Learned estimates of DFT results for materials that may not exist (not calculations).

| Formula | Space group | Method | Imaginary dielectric function ε<sub>2</sub> (interband only) at 1.5 eV |
|---|---|---|---|
| Al<sub>3</sub>YGe<sub>3</sub> | R-3 | ML-r2SCAN | 13.7 |